Machine-learning estimates, not calculations

| Compound | Symmetry | Case | Method | Result |
|---|---|---|---|---|
| wurtzite AlN | - | nearest-neighbor pair of substitutional calcium on the aluminum sublattice and arsenic on the aluminum site | ML-predicted HSE06 | reaction energy gain for As_Al(0) + Ca_Al(-1) → As_Al–Ca_Al(-1) 0.33 eV |
| ferroelectric orthorhombic HfO2 | - | Lu at a site normally held by Hf as a nearest neighbour of interstitial Hf | ML-estimated HSE06 | binding energy (positive if they attract) (Lu_Hf(-1) + Hf_i(-3) → Lu_Hf–Hf_i(-4)) -0.09 eV |
| monoclinic Ga2O3 | - | substitutional Mo on the Ga sublattice beside substitutional Mg on the Ga sublattice | estimated HSE06 | binding energy (Fermi level at the host's own trapped hole's level) 0.55 eV |
| bixbyite In2O3 | Ia-3 | nearest-neighbour pair of substitutional N on the O site and the Ti_In substitutional defect | ML-HSE06 | binding energy, neutral complex from neutral partners 1.24 eV |
| Si | - | vanadium interstitial adjacent to Pt on a lattice site | ML-estimated HSE06 hybrid DFT | E_bind (positive = bound) for EF at the VBM 0.41 eV |
| 3C-SiC | F-43m | complex of nitrogen on the carbon site and substitutional sulfur on the carbon sublattice | surrogate HSE06 | binding energy when E_F lies at the valence band's top -0.94 eV |
| alpha-Al2O3 | - | nearest-neighbour pair of the Zn_Al substitutional defect and a single Cl interstitial | surrogate HSE06 | energy lowering upon pairing, Zn_Al(-1) + Cl_i(+1) → Zn_Al–Cl_i(0) 0.96 eV |